Predictions of a model fitted to DFT for possibly hypothetical materials (not calculations)

compound & space group & system & theory & remark & result \\
\hline
Im-3m Cr(111) on I-4 Cu2ZnSnS4(001) & - & - & ML-r²SCAN+rVV10 with HSE06 band edges & this method failed a lab check & electron barrier 0.48 eV \\
MoGa6Al5 & Immm & (112) surface & ML-RPBE & - & adsorption energy of O by RPBE -1.06 eV \\
CdSrNa$_{8}$O$_{6}$ & Pbcn, #60 & - & ML-DFT-r2SCAN & - & electronic permittivity by r2SCAN 3.15 \\
Bi$_{3}$Zn$_{3}$Zr$_{4}$ & Cm, #8 & - & ML-DFT-r2SCAN & - & shear modulus 50 GPa \\
ZnBa$_{3}$Si$_{2}$ & P2$_{1}$/c, #14 & - & ML-DFT-r2SCAN & without LO-TO splitting & highest zone-center phonon 345 cm⁻¹ \\
Sc(0001) on top of TiO$_{2}$(001) (anatase structure) & - & - & ML-r²SCAN+rVV10 with HSE06 band edges & - & electron barrier -0.04 eV \\
monolayer WSi2N4 on Hf(10-10) & - & - & ML-r²SCAN+rVV10 with HSE06 band edges & this method failed a lab check & electron barrier 0.28 eV \\
70.1SiO$_{2}$-22.1B$_{2}$O$_{3}$-7.8P$_{2}$O$_{5}$ glass (mol%) & - & - & ML-DFT-r2SCAN & a learned potential made the glass & static dielectric constant 3.79 \\
tetragonal Hg$_2$ZnBeTe$_4$ & #121 & - & ML-r²SCAN, averaged at 300 K, over all directions & - & mean hole mass 0.44 mₑ \\
Sc$_{4}$Te$_{3}$S$_{3}$ & R3, #146 & - & ML-DFT-r2SCAN & without LO-TO splitting & highest zone-center phonon 327 cm⁻¹ \\
W$_{3}$Ru$_{6}$In$_{5}$Ta & P6$_{3}$/mmc, #194 & - & ML-DFT-r2SCAN & - & predicted band gap 0.00 eV \\
MgN$_{5}$ & Cm, #8 & - & ML-DFT-HSE06 & - & formation energy 0.08 eV per atom \\
GaGe$_{8}$As & Imm2, #44 & (011)-oriented surface, from the bulk band edges & ML-DFT-HSE06 & - & ionization energy 4.77 eV \\
P4/mmm MnPt(001) on Fm-3m RbF(100) & - & - & ML-r²SCAN+rVV10 with HSE06 band edges & this method failed a lab check & electron barrier 1.97 eV \\
Pt$_{3}$Sn(111)/ML PdS$_{2}$ & - & - & ML-r²SCAN+rVV10 with HSE06 band edges & this method failed a lab check & electron barrier 0.66 eV \\
AuCAs & P-1 & (001) surface & ML-DFT-r2SCAN & - & surface energy 0.17 J/m² \\